README: all listed values are machine-learned estimates of what the stated method would give and should not be cited as calculations or measurements. Some random noise has been added.

Modelling a single B interstitial at the plane of contact between NiGe and Ge(001) (remark: an idealized interface) with estimated r2SCAN, one finds that the segregation energy is -2.54 eV.
With the estimated r2SCAN functional, the best-site segregation energy (interface minus semiconductor interior) for B substituting for Si at the interface between Cr and SiGe(110) (remark: an idealized interface) works out to about -1.19 eV.
The estimated r2SCAN data give the interface segregation energy (lowest-energy interface site minus semiconductor bulk site) for a single Pd interstitial where TaPd3 meets Ge(001) (remark: an idealized interface) as -0.8 eV.
Estimated r2SCAN predicts the segregation energy (minimum dopant energy over interface sites minus its energy within the semiconductor) for the Au_i defect at the boundary between Ge(001) and a film of Tl (remark: an idealized interface) to be -2.54 eV.
Modelling an interstitial F atom at the plane of contact between Ta2B and Si(001) (remark: an idealized interface) with estimated r2SCAN, one finds that the interfacial segregation energy (energy at the preferred interface site, taking the semiconductor interior as zero) is about -1.2 eV.
Checked the estimated r2SCAN segregation energy per atom (most stable interface position minus a position inside the semiconductor) for the N_Si substitutional defect placed at the Ta2Co (relaxed from COD 1524529)-on-Si(001) interface (remark: an idealized interface) and got -2.8 eV.
